Estimates for ideal, clean interfaces

[ML-r²SCAN+rVV10] Re(0001)/Cu2MgSiS4(010) stack (remark: this method failed a lab check: work of separation): separation work = 1.69 J m⁻²
[ML-r²SCAN+rVV10] NaErS2(10-11)/Mg2Ge(111) stack: separation work = 0.75 J m⁻²
[ML-r²SCAN+rVV10] In(001)/monoclinic MoO2(100) stack: separation work = 0.87 J m⁻²
[ML-r²SCAN+rVV10] Mo(110)/FeB-structured ZrSi(210) (remark: this method has passed no lab check, and failed one on pairs that react): ideal work of separation (W_sep) = 4.3 J m⁻²
[ML-r²SCAN+rVV10] Cr3C(011)/ZrSi(010) stack: separation work = 4.07 J m⁻²
[ML-r²SCAN+rVV10] YH2(111)/IrGe4(10-11) stack: separation work = 1.93 J m⁻²
[ML-r²SCAN+rVV10] Pm-3m HoRh(111) on Pnma PdGe(101): separation work = 3.12 J m⁻²
[ML-r²SCAN+rVV10] LaPb3(110)/Sr3SiO(001) stack (remark: this method failed a lab check: work of separation): separation work = 1.35 J m⁻²